compound	functional	remark	result
amorphous Fe42Si23P21Hf14 oxide	ML-r2SCAN	a learned potential made the glass	static k value 8.4
GaAs1−xPx (x = 0.375)/Ge heterojunction, coherently strained to (001)-oriented GaAs	ML-HSE06+SOC	this method failed a lab check	valence band offset Ev(first layer) − Ev(second layer) -0.67 eV